Machine-learning estimates, not calculations

GaP, Cd-F pair (Cd_Ga–F_P) by surrogate DFT-HSE06 => binding energy of the complex for Fermi energy at mid-gap (positive if bound) 1.33 eV
MgO, Te-Fe pair (Te_O–Fe_i) by ML-DFT-HSE06 => binding energy of the complex for (Te_O–Fe_i)^{+3} formed from Te_O^{+1} + Fe_i^{+2} (positive if bound) 0.45 eV
α-CaF2, S-Si pair (S_F–Si_Ca) by surrogate DFT-HSE06 => binding energy of the complex for (S_F–Si_Ca)^{+5} formed from S_F^{+3} + Si_Ca^{+2} (positive if bound) 0.04 eV
GaSb, vacancy-Ni pair (V_Ga–Ni_i) by surrogate DFT-HSE06 => binding energy of the complex for (V_Ga–Ni_i)^{-1} formed from V_Ga^{-1} + Ni_i^{0} (positive if bound) 0.63 eV
zincblende SiGe, Ni-O pair (Ni_i–O_i), ordered alloy phase by surrogate DFT-HSE06 => binding energy of the complex for neutral defects (positive if bound) 0.37 eV
HfZrO4 [Pc, No. 7], Ga-H pair (Ga_Zr–H_i), ordered alloy phase by ML-DFT-HSE06 => binding energy of the complex for (Ga_Zr–H_i)^{0} formed from Ga_Zr^{-1} + H_i^{+1} (positive if bound) 0.6 eV
β-Si3N4 [P63/m, No. 176], Li-vacancy pair (Li_Si–V_Si) by surrogate DFT-HSE06 => binding energy of the complex for (Li_Si–V_Si)^{-6} formed from Li_Si^{-3} + V_Si^{-3} (positive if bound) -2.4 eV
CuAu-I ordered InGaAs2 [P-4m2, No. 115], Ca-Sn pair (Ca_In–Sn_In), ordered alloy phase by ML-predicted DFT-HSE06 => binding energy of the complex for Fermi energy at mid-gap (positive if bound) 0.25 eV
diamond cubic Si [Fd-3m], S on Si's site next to interstitial Fe by surrogate DFT-HSE06 => binding energy of the complex for (S_Si–Fe_i)^{0} formed from S_Si^{0} + Fe_i^{0} (positive if bound) 0.96 eV
polar orthorhombic HfO2 [Pca21, No. 29], As-Br pair (As_O–Br_O) by ML-predicted DFT-HSE06 => binding energy of the complex for neutral defects (positive if bound) 3.51 eV
α-Al2O3, Ge-Se pair (Ge_Al–Se_O) by ML-estimated DFT-HSE06 => binding energy of the complex for (Ge_Al–Se_O)^{-2} formed from Ge_Al^{-2} + Se_O^{0} (positive if bound) 0.87 eV
tetragonal rutile SnO2, Se-Be pair (Se_O–Be_i) by ML-predicted DFT-HSE06 => binding energy of the complex for (Se_O–Be_i)^{+4} formed from Se_O^{+2} + Be_i^{+2} (positive if bound) -0.93 eV
bixbyite In2O3, C-C pair (C_In–C_O) by ML-DFT-HSE06 => binding energy of the complex for (C_In–C_O)^{+4} formed from C_In^{+1} + C_O^{+4} + e⁻ (positive if bound) 2.88 eV
2H-WS2 [P63/mmc], Se on S's site next to Se on S's site by estimated DFT-HSE06 => binding energy of the complex for Fermi energy at the valence band edge (positive if bound) -0.1 eV
AlN, Ga-W pair (Ga_Al–W_Al) by surrogate DFT-HSE06 => binding energy of the complex for Fermi energy at the conduction band edge (positive if bound) 0.02 eV
h-BN, Zr-vacancy pair (Zr_B–V_B) by ML-predicted DFT-HSE06 => binding energy of the complex for neutral defects (positive if bound) 5.77 eV
cubic Sc2O3 [Ia-3], Na on Sc's site next to Nb on Sc's site by ML-estimated DFT-HSE06 => binding energy of the complex for neutral defects (positive if bound) 7.07 eV
3C-SiC [F-43m, No. 216], Ga-vacancy pair (Ga_Si–V_C) by estimated DFT-HSE06 => binding energy of the complex for (Ga_Si–V_C)^{0} formed from Ga_Si^{-1} + V_C^{+1} (positive if bound) 1.44 eV
anatase (TiO2), Sc-Zr pair (Sc_Ti–Zr_Ti) by estimated DFT-HSE06 => binding energy of the complex for (Sc_Ti–Zr_Ti)^{0} formed from Sc_Ti^{0} + Zr_Ti^{0} (positive if bound) -0.03 eV
alpha-quartz SiO2 [P3221], Be on Si's site next to interstitial K by ML-DFT-HSE06 => binding energy of the complex for neutral defects (positive if bound) 7.33 eV
GaN, Te-Te pair (Te_N–Te_N) by ML-DFT-HSE06 => binding energy of the complex for (Te_N–Te_N)^{+4} formed from Te_N^{+2} + Te_N^{+2} (positive if bound) -0.62 eV
rhombohedral LaAlO3, F-C pair (F_O–C_i) by estimated DFT-HSE06 => binding energy of the complex for neutral defects (positive if bound) 1.98 eV
cubic BAs [F-43m], C on As's site next to Ca on B's site by estimated DFT-HSE06 => binding energy of the complex for Fermi energy at the valence band edge (positive if bound) 1.62 eV
InGaZnO4 [P2/m], Ti on Zn's site next to Ti on Zn's site, an ordered alloy by ML-estimated DFT-HSE06 => binding energy of the complex for (Ti_Zn–Ti_Zn)^{+4} formed from Ti_Zn^{+2} + Ti_Zn^{+2} (positive if bound) -0.99 eV
GaAs, As-Be pair (As_Ga–Be_Ga) by ML-DFT-HSE06 => binding energy of the complex for Fermi energy at mid-gap (positive if bound) 0.33 eV
2H-MoS2 [P63/mmc], Ta on Mo's site next to Ti on Mo's site by surrogate DFT-HSE06 => binding energy of the complex for (Ta_Mo–Ti_Mo)^{-3} formed from Ta_Mo^{-1} + Ti_Mo^{-2} (positive if bound) -1.01 eV
beta-Ga2O3, C-Fe pair (C_i–Fe_i) by ML-predicted DFT-HSE06 => binding energy of the complex for (C_i–Fe_i)^{+2} formed from C_i^{+1} + Fe_i^{+1} (positive if bound) 0 eV